Surrogate-model predictions

Crystal  Functional  Ideal work of separation (W_sep) [J m⁻²]
CuGaSe₂(110) [I4̄2d]/RuGa₂(010) [Fddd]  ML-predicted r2SCAN+rVV10  1.34